Estimated by a model fitted to DFT

We ran surrogate HSE06 on a native oxygen interstitial adjacent to fluorine incorporated on the oxygen sublattice in α-quartz silica (remark: shallow levels aren't counted) and found that its (+/0) charge transition level above the VBM is 1.49 eV. When an interstitial nitrogen atom adjacent to an interstitial copper atom in monoclinic hafnium oxide is calculated with ML-predicted HSE06 (remark: shallow levels aren't counted), the (5+/4+) charge transition level above the VBM is 0.53 eV. When rhenium incorporated on the silicon sublattice adjacent to boron incorporated on the silicon sublattice in beta-silicon nitride (space group P63/m) is calculated with ML-estimated HSE06 (remark: shallow levels aren't counted), the (+/0) charge transition level above the VBM is 1.55 eV. When sulfur incorporated on the oxygen sublattice adjacent to nitrogen incorporated on the oxygen sublattice in HZO (space group Pc) (alloy with ordered site occupancy) is calculated with ML-estimated HSE06 (remark: shallow levels aren't counted), the (5+/3+) charge transition level above the VBM is 1.38 eV. We ran ML-estimated HSE06 on an interstitial chlorine atom adjacent to titanium incorporated on the aluminum sublattice in aluminum nitride (remark: shallow levels aren't counted) and found that its (-/2-) charge transition level above the VBM is 5.34 eV. We ran surrogate HSE06 on an interstitial vanadium atom adjacent to tungsten incorporated on the zirconium sublattice in monoclinic zirconia (remark: shallow levels aren't counted) and found that its (2+/+) charge transition level above the VBM is 3.24 eV. When Sb on La's site next to interstitial H in hexagonal La2O3 (space group P-3m1) is calculated with surrogate HSE06 (remark: shallow levels aren't counted), the (+/-) charge transition level above the VBM is 3.34 eV. We ran ML-predicted HSE06 on an interstitial nickel atom adjacent to scandium incorporated on the beryllium sublattice in bromellite (beryllium oxide) (remark: shallow levels aren't counted) and found that its (+/-) charge transition level above the VBM is 7.18 eV.